Crystal, Space group, Method, Remark, Result
Ta2VMn3, "P63/mmc, no. 194", ML-r²SCAN, -, bulk modulus 153 GPa
"amorphous SiO2/HfO2 with a mixed-oxide dipole layer (75% Dy, 25% U)", -, ML-r²SCAN, a learned potential made the glass; this method failed a lab check; the HfO2 is largely crystalline, threshold shift -0.263 V
"amorphous magnesium-germanium-silicon-tellurium (22 at.% Mg, 16 at.% Ge, 41 at.% Si and 21 at.% Te)", -, ML-r2SCAN with HSE06's shift, a learned potential made the glass; this method failed a lab check, estimated Tauc gap 1.21 eV
Rh (111)/GeSe monolayer, -, ML-r2SCAN+rVV10 with HSE06 band edges, this method failed a lab check, electron barrier 0.79 eV